crystal	symmetry	theory	elastic stiffness constant C66 [GPa]
HfZrGe2O8	I-4m2	ML-r2SCAN	43.3